Estimates, from a fitted model

ML-estimated Debye θ [K]:
NiAl2CuO5 [Immm, #71]: 626
TmPd0.38Si1.62: 369
BiSrNO5: 256
SrAl0.46Ga0.54Ge: 281
Ni2ZnMn2: 356
PtBe: 356
Yb0.2Sc0.8: 246
Ga5CoSc2B2 [P4/mbm, #127]: 425
CdSb2: 175
Nb0.09Mo0.91Si2: 737
Nb0.45Mo0.55: 378
NbTiTaC3: 719
In7Ga10: 181
InSc: 264
La3Co3B13: 667
CrAs2 [Pnnm]: 432